Estimated by a model fitted to DFT

Compound; Symmetry; System; Method; Remark; Result
rutile GeO2; P42/mnm, No. 136; Cu_{i}-K_{i}; ML-predicted HSE; shallow levels aren't counted; (+/0) level relative to the valence band maximum 3.59 eV
zinc-blende SiGe; F-43m; Nb on Si's site next to interstitial F, an ordered alloy; ML-predicted HSE; -; E_b (Fermi energy at the valence band edge, positive = bound) 0.19 eV
diamond-cubic Si; Fd-3m, No. 227; Ga_{i} migration, -1 charge state; ML-predicted r²SCAN; -; migration barrier 0.91 eV
baddeleyite-type HfO2; -; W_{Hf}-W_{Hf}; ML-estimated HSE; shallow levels aren't counted; (2+/+) level relative to the valence band maximum 3.28 eV
diamond (C); -; substitutional O atom paired with a substitutional vanadium atom; ML-estimated HSE; -; E_b (O_{C}^0 + vanadium_{C}^+ ⇌ (O_{C}-vanadium_{C})^+, positive = bound) 3.79 eV
ZrHfO4; Pc, No. 7; Be_{Hf}-In_{Zr}, an ordered alloy; ML-HSE; shallow levels aren't counted; (-/3-) level relative to the valence band maximum 1.7 eV
SiO2; P3221; Fe migration by the interstitial mechanism, α-quartz, charge 0; surrogate r²SCAN; -; migration barrier 0.28 eV
beta-Ga2O3; C2/m, No. 12; F_{O}-Se_{O}; surrogate HSE; -; E_b (F_{O}^+ + Se_{O}^0 ⇌ (F_{O}-Se_{O})^+, positive = bound) 0.17 eV